orthorhombic MoO3(100) deposited on sulvanite-type Cu3TaTe4(110) by ML-r2SCAN+rVV10 with HSE06 band edges → valence-band offset (film minus the substrate) -2.7 eV
Pna21 MgSiN2(120) on Cmc21 Ag2GeS3(100) by ML-r2SCAN+rVV10 with HSE06 band edges → valence-band offset (film minus the substrate) -0.9 eV
tetragonal TlInSe2(211) deposited on cubic Ar(100) by ML-r2SCAN+rVV10 with HSE06 band edges → valence-band offset (film minus the substrate) 6.0 eV
tetragonal RbAlF4(001) deposited on tetragonal Cu2HgGeS4(001) by ML-r2SCAN+rVV10 with HSE06 band edges → valence-band offset (film minus the substrate) -3.2 eV
orthorhombic ZnGeN2(010) deposited on orthorhombic CsO(010) by ML-r2SCAN+rVV10 with HSE06 band edges → valence-band offset (film minus the substrate) -1.3 eV
ferroelectric orthorhombic HfO2(110) deposited on cubic GaSb(110) by ML-r2SCAN+rVV10 with HSE06 band edges → valence-band offset (film minus the substrate) -3.9 eV
CsCl-type TlCl(110) deposited on orthorhombic CsPbBr3(010) by ML-r2SCAN+rVV10 with HSE06 band edges → valence-band offset (film minus the substrate) -0.9 eV
F-43m AlAs(110) on Pc Ag2ZnSiS4(010) by ML-r2SCAN+rVV10 with HSE06 band edges → valence-band offset (film minus the substrate) 1.0 eV
tetragonal MgSiAs2(110) deposited on hexagonal WS2(0001) by ML-r2SCAN+rVV10 with HSE06 band edges → valence-band offset (film minus the substrate) 0.0 eV
rhombohedral RbSmS2(10-14) deposited on rhombohedral Te4O9(0001) by ML-r2SCAN+rVV10 with HSE06 band edges (remark: 4f levels left out) → valence-band offset (film minus the substrate) 2.1 eV
cubic RbAu(110) deposited on trigonal HfSe2(0001) by ML-r2SCAN+rVV10 with HSE06 band edges → valence-band offset (film minus the substrate) 1.3 eV
rhombohedral LiCoO2(10-14) deposited on cubic Ge(110) by ML-r2SCAN+rVV10 with HSE06 band edges → valence-band offset (film minus the substrate) -2.2 eV